Compound & Space group & Functional & Remark & Result \\
\hline
Remeika phase Y$_{3}$Co$_{4}$Ge$_{13}$ & - & ML-DFT-r2SCAN & - & predicted band gap 0.00 eV \\
tetragonal Ba$_{2}$Pd$_{4}$GaAs$_{3}$ & P$\bar{4}$m2 & ML-r²SCAN, quasi-harmonic to first order & - & mean linear thermal expansion at 300 K by r2SCAN 16.0 10⁻⁶/K \\
Sr0.5Pb0.5TiO3/KNbO3 on PbHfO3(001) & - & an ML model of a dielectric-dependent hybrid + spin-orbit coupling & this method failed a lab check & electron barrier from the first layer into the second -0.51 eV \\
a-Ti$_{69}$Si$_{25}$P$_{6}$ & - & ML-r²SCAN+rVV10 & a learned potential made the glass & formation energy -0.52 eV/atom \\
La2AgSi3 & Fmmm & ML-DFT-r2SCAN & - & plasma frequency 2.43 eV \\
orthorhombic NbNiTeSe & Pmna & ML-r²SCAN+rVV10 & - & energy of formation -0.60 eV/atom \\
monoclinic Ba$_{2}$TiO$_{4}$(001) on orthorhombic AlGaN$_{2}$(010) [wurtzite (10-10)] & - & ML-r²SCAN+rVV10 with HSE06 band edges & - & valence offset (film less substrate) -0.84 eV \\
melt-quenched amorphous Te$_{71}$S$_{24}$Si$_{5}$ & - & an ML model of a learned potential & - & density 5.00 g/cm³ \\
orthorhombic Sr$_{2}$MgS$_{3}$ & Pnma & ML-r²SCAN+rVV10 & - & bulk modulus 51.5 GPa \\
triclinic BaNaP$_{3}$O$_{9}$ & P$\bar{1}$ & ML-DFT-r2SCAN & - & mean electron mass 0.53 m_e \\
Zn(0001)–Sb$_{2}$Te$_{3}$ monolayer interface & - & ML-r²SCAN+rVV10 with HSE06 band edges & this method failed a lab check & electron barrier -0.18 eV \\
monoclinic K$_{2}$LiVO$_{4}$ & P2$_{1}$/c & ML-DFT-r2SCAN & - & energy of formation -2.44 eV/atom \\